Estimated by a model fitted to DFT

zinc-blende SiC, B_Si-Sn_Si complex
functional: estimated HSE06
remark: shallow levels aren't counted
(0/−) charge transition level above the VBM: 0.48 eV